Estimated by a model fitted to DFT

## monoclinic HfO2, B substituting for Hf adjacent to an extra Cu atom between lattice sites
ML-estimated HSE06 results
neutral-state association energy: 5.68 eV